Tl2SrBrH3 in Immm by ML-r²SCAN+U+rVV10 -> hole effective mass m_h* 0.51 m_0
Ge12H24N3O12In in R3 by ML-r²SCAN+rVV10 -> hole effective mass m_h* 6.5 m_0
TlScF6 in R-3 by ML-r²SCAN+rVV10 -> hole effective mass m_h* 6.0 m_0
Zn2CuO3 in P-4m2 by ML-DFT (r2SCAN) -> hole effective mass m_h* 1.99 m_0
CaNa2GeO4 in I-42m by ML-DFT (r2SCAN) -> hole effective mass m_h* 4.4 m_0
C3H8AsO6PZn in P21/c by ML-r²SCAN+rVV10 -> hole effective mass m_h* 7.7 m_0
TiGaCuF6 in C2 by ML-r²SCAN+U -> hole effective mass m_h* 13.1 m_0
CdZn3S4 in I-42m by ML-DFT (r2SCAN) -> hole effective mass m_h* 0.87 m_0
In6Rb2Cs7AsO19 in C2/c by ML-DFT (r2SCAN) -> hole effective mass m_h* 15.3 m_0
AlBaSe2 in Pm by ML-r²SCAN+rVV10 -> hole effective mass m_h* 0.70 m_0
Rb6Si5Te2Se6S3 in Pm by ML-r²SCAN+rVV10 -> hole effective mass m_h* 2.48 m_0
Sr4SiNi7Mo3O20 in P-1 by ML-r²SCAN+U -> hole effective mass m_h* 11.3 m_0
Ba4CuP3 in P63/mmc by ML-DFT (r2SCAN) -> hole effective mass m_h* 0.64 m_0
ZrRhSb in F-43m by ML-DFT (r2SCAN) -> hole effective mass m_h* 0.64 m_0
NiZn2P2O8 in P2_12_12_1 by ML-DFT (r2SCAN) -> hole effective mass m_h* 10.2 m_0
GaTlSe2 in C2/c by an ML model of a calculation of effective masses (r²SCAN on HSE06's structure, without spin-orbit coupling) -> ⟨m_h*⟩ 0.53 m_0
MgH32C18O13 in P21/c by ML-r²SCAN+rVV10 -> hole effective mass m_h* 8.4 m_0
Sn2Lu2O7 in C2/m by ML-DFT (r2SCAN) -> hole effective mass m_h* 2.98 m_0
CoSC2O8 in Cmm2 by ML-r²SCAN+U -> hole effective mass m_h* 10.1 m_0
Ga6Sb5Se6 in P2 by ML-r²SCAN+rVV10 -> hole effective mass m_h* 0.97 m_0
RhCrBr6 in C2 by ML-r²SCAN+U+rVV10 -> hole effective mass m_h* 2.79 m_0
InYSrBr6 in P-31c by ML-r²SCAN+rVV10 -> hole effective mass m_h* 0.81 m_0
TlCeO4 in P21/c by ML-DFT (r2SCAN) -> hole effective mass m_h* 2.38 m_0
KSi3P2 in C2/m by ML-r²SCAN+rVV10 -> hole effective mass m_h* 0.72 m_0